Values estimated by a neural network for materials that may not exist (not first-principles results):

When TaTi4Ga2Si4 (I-4m2) is calculated with ML-r2SCAN, the minimum plasma frequency is 2.3 eV.
When the (112) surface of Al2SbAs (P-4m2, no. 115) is calculated with ML-r2SCAN+rVV10, the estimated band gap at the surface is 0.9 eV.
When Sb4Te3Se3 (Pmc2_1, no. 26) is calculated with ML-DD-r2SCANH with spin-orbit coupling, the DD-r2SCANH minimum direct gap minus fundamental gap is 0.06 eV.
We ran ML-r2SCAN on Zr3Co3Pt2Ge (C2/m) and found that its energetic preference for ferromagnetism over the lowest-lying alternative ordering is -8 meV per magnetic atom.
We ran ML-r2SCAN on La4MgSn (C2/m) and found that its transverse sound velocity is 1.8 km/s.
When AgLuS2 (R-3m, no. 166) is calculated with ML-r2SCAN+rVV10, the electron effective mass along c is 0.7 m0.
When ThC (thorium monocarbide) (P-3m1, no. 164) is calculated with ML-r2SCAN, the mean atomic volume is 19 Å³/atom.
When SrMnV2O8 (C2/m, no. 12) is calculated with ML-r2SCAN shifted to the HSE06 gap, the direct absorption edge (α = 1 μm⁻¹) is 3.7 eV.